Na2InVF8 (Cmmm)
functional: ML-r2SCAN+U
mh: 35 m_0

C10H8CdN2O4S (P-42_1m)
functional: ML-r2SCAN+rVV10
mh: 5.1 m_0

CdP (P42/mnm)
functional: ML-r²SCAN
mh: 0.43 m_0

Y3Sc3In2Se12 (Cmc21)
functional: ML-r2SCAN+rVV10
mh: 0.82 m_0

ZnInGaTe2S2 (P1)
functional: ML-r2SCAN+rVV10
mh: 0.56 m_0

NaAgCaBr4 (Imma)
functional: ML-r2SCAN+rVV10
mh: 2.43 m_0

MgSc4O7 (Ibca)
functional: ML-r²SCAN
mh: 2.90 m_0

LaHo6NbCr4O21 (Pm)
functional: ML-r2SCAN+U
mh: 5.8 m_0

CsLiReH9 (Pnma)
functional: ML-r²SCAN
mh: 7.2 m_0

Y2ZrGeTe6 (R32)
functional: ML-r2SCAN+rVV10
mh: 0.51 m_0

NaCaF3 (Pm-3m)
functional: ML-r²SCAN
mh: 3.3 m_0

SrErZnRuO6 (P2_12_12_1)
functional: ML-r²SCAN
mh: 7.0 m_0

LaBi3O6 (P2_1)
functional: ML-r2SCAN+rVV10
mh: 3.12 m_0

RbScBe4TeSe5 (P2_1/c)
functional: ML-r2SCAN+rVV10
mh: 0.65 m_0

Pb3Se2I2 (C2/m)
functional: ML-r2SCAN+rVV10
mh: 0.48 m_0

C22H18CdLa8O8 (C2/c)
functional: ML-r2SCAN+rVV10
mh: 3.3 m_0

C3H9Br3P2 (P2_1/c)
functional: ML-HSE06 with spin-orbit coupling where it matters, averaged at 300 K
avg. mh* at the HSE06 level: 2.97 m_0

C12H12Br4O2 (C2/c)
functional: ML-r2SCAN+rVV10
mh: 5.6 m_0

CuFeGaGeO6 (Cm)
functional: ML-r2SCAN+U
mh: 6.0 m_0

Li2CuFeRh4O9 (P-6m2)
functional: ML-r2SCAN+U
mh: 5.8 m_0

C38H32Cl4Si2 (P-1)
functional: ML-r2SCAN+rVV10
mh: 8.6 m_0

CaSr2PtO5 (Immm)
functional: ML-r²SCAN
mh: 1.72 m_0

C5H10Cl3MoO2 (P-1)
functional: ML-r2SCAN+rVV10
mh: 20.6 m_0

In4BrCl3 (P1)
functional: ML-r2SCAN+rVV10
mh: 0.58 m_0